Within ML-r²SCAN, the (10-10) surface of Ca2PoO4 (space group P-62m) is found to have a surface energy of 0.57 J/m2.

Within ML-r2SCAN+rVV10 with HSE06 band edges, the interface between Ba (110) and Sc2Si2O7 (111) is found to have an electron barrier of 1.14 eV.

Sb in Cu at 600 K was studied in ML-r²SCAN, where its free energy of segregation to grain boundaries equals -0.73 eV.

Within ML-r²SCAN, glassy Fe71Ti21Si8 (at.%) (remark: a learned potential made the glass; the modulus is about 15% above a fully relaxed glass's) is found to have a Young's modulus of 137 GPa.